LaAu2Ru3 (space group P4/mmm) was studied in ML-DFT (r2SCAN), where its plasma energy ħω_p equals 4.5 eV. Si–B–Zn–O–N glass (37.7 at.% Si, 2.1 at.% B, 1.7 at.% Zn, 15.2 at.% O and 43.3 at.% N) was studied in ML-r²SCAN+rVV10 (remark: a learned potential made the glass), where its E-modulus equals 206 GPa. Within ML-r²SCAN+rVV10, the (001) surface of Zn3AsI3 (space group Pm) is found to have an IP of 5.7 eV. Within ML-DFT (r2SCAN), ZrTi2O5 (space group P2/c) is found to have an isotopically pure average lattice thermal conductivity at 300 K (r2SCAN, BTE) of 9 W m⁻¹ K⁻¹. Within ML-hybrid DFT (HSE06), Rb2InTe2 (space group P21/c) is found to have a predicted band-gap energy of 1.8 eV. Within ML-r²SCAN+rVV10, Pm-3n Nb3Pt(100) on P-3m1 NiTe2(0001) (remark: this method failed a lab check) is found to have a work of interfacial separation of 2.5 J m-2. Within ML-hybrid DFT (HSE06), PuHBr2 (space group P6_3/mmc, No. 194) is found to have a predicted band-gap energy of 3.2 eV. Within ML-r²SCAN+rVV10, Hf–Ge–Si–O glass (23 at.% Hf, 6 at.% Ge, 4.3 at.% Si and 66.7 at.% O) (remark: a learned potential made the glass) is found to have an E-modulus of 119 GPa.